Properties predicted by machine learning (not simulated directly):

compound; functional; remark; static dielectric constant
non-crystalline Si:H (26 at.% H, 2.041 g/cc); ML-r²SCAN; a learned potential made the glass; 12.5
non-crystalline HfSiON (32.6 at.% Hf, 2.1 at.% Si, 57.5 at.% O and 7.8 at.% N); ML-r²SCAN; a learned potential made the glass; 19.5
non-crystalline hafnium yttrium oxide (Hf0.57Y0.43O1.785); ML-r²SCAN; a learned potential made the glass; 19.3
amorphous Hf89Si11 oxynitride with 41% N; ML-r²SCAN; a learned potential made the glass; 21.9
non-crystalline Se-Ga-Si (31 at.% Ga and 30 at.% Si, balance Se); ML-r²SCAN; a learned potential made the glass; 12.7
amorphous Ge40Ga29Se31; ML-r²SCAN; a learned potential made the glass; 17.3
amorphous Si69Sr24P7 oxide; ML-r²SCAN; a learned potential made the glass; 6.22
non-crystalline hafnium lead potassium oxide (Hf0.38Pb0.31K0.31O1.225); ML-r²SCAN; a learned potential made the glass; 15.6
amorphous Sc41Al31Ti28 oxide; ML-r²SCAN; a learned potential made the glass; 18.4
non-crystalline SiCaAlON (20.3 at.% Si, 13.4 at.% Ca, 9.5 at.% Al, 34.1 at.% O and 22.7 at.% N); ML-r²SCAN; a learned potential made the glass; 9.8
non-crystalline Se-Sb-Ge (22 at.% Sb and 4 at.% Ge, balance Se); ML-r²SCAN; a learned potential made the glass; 18.0
non-crystalline aluminum hafnium titanium oxide (Al0.43Hf0.36Ti0.21O1.785); ML-r²SCAN; a learned potential made the glass; 16.0
non-crystalline S-Na-Se (31 at.% Na and 16 at.% Se, balance S); ML-r²SCAN; a learned potential made the glass; 8.6
amorphous Ga2O3-Na2O-SnO2 (29.5 mol% Na2O and 21.4 mol% SnO2, balance Ga2O3); ML-r²SCAN; a learned potential made the glass; 10.4
non-crystalline B0.884N0.116:H (14 at.% H, 1.426 g/cc); ML-r²SCAN; a learned potential made the glass; 7.08
amorphous La89Hf11 oxide; ML-r²SCAN; a learned potential made the glass; 26.3
non-crystalline AlSiON (37.1 at.% Al, 6 at.% Si, 35.3 at.% O and 21.6 at.% N); ML-r²SCAN; a learned potential made the glass; 9.0
non-crystalline tellurium bismuth oxide (Te0.69Bi0.31O1.845); ML-r²SCAN; a learned potential made the glass; 24.4
non-crystalline silicon boron phosphorus oxide (Si0.52B0.26P0.22O1.98); ML-r²SCAN; a learned potential made the glass; 3.95
non-crystalline tin strontium tungsten zinc oxide (Sn0.48Sr0.28W0.19Zn0.05O1.86); ML-r²SCAN; a learned potential made the glass; 13.6
non-crystalline SiAlBaON (21.8 at.% Si, 20.9 at.% Al, 1.8 at.% Ba, 12.8 at.% O and 42.7 at.% N); ML-r²SCAN; a learned potential made the glass; 9.5
non-crystalline Se-S-Ge (37 at.% S and 8 at.% Ge, balance Se); ML-r²SCAN; a learned potential made the glass; 6.43
non-crystalline SiAlON (31.7 at.% Si, 4.3 at.% Al, 52.5 at.% O and 11.5 at.% N); ML-r²SCAN; a learned potential made the glass; 4.90
non-crystalline tantalum boron phosphorus oxide (Ta0.51B0.28P0.21O2.22); ML-r²SCAN; a learned potential made the glass; 10.6
non-crystalline niobium germanium oxide (Nb0.67Ge0.33O2.335); ML-r²SCAN; a learned potential made the glass; 14.7
non-crystalline niobium yttrium oxide (Nb0.67Y0.33O2.17); ML-r²SCAN; a learned potential made the glass; 21.8
amorphous Ba57Mg43 oxide; ML-r²SCAN; a learned potential made the glass; 15.6
non-crystalline Ga-Te-Se-Ge (34 at.% Te, 18 at.% Se and 9 at.% Ge, balance Ga); ML-r²SCAN; a learned potential made the glass; 15.3
non-crystalline aluminum niobium oxide (Al0.75Nb0.25O1.75); ML-r²SCAN; a learned potential made the glass; 12.1
non-crystalline LaSrON (41.7 at.% La, 3.6 at.% Sr, 31.7 at.% O and 23 at.% N); ML-r²SCAN; a learned potential made the glass; 27.0
non-crystalline aluminum silicon lanthanum zirconium oxide (Al0.46Si0.28La0.15Zr0.11O1.695); ML-r²SCAN; a learned potential made the glass; 10.6
non-crystalline Se-Si-Ge (13 at.% Si and 10 at.% Ge, balance Se); ML-r²SCAN; a learned potential made the glass; 6.85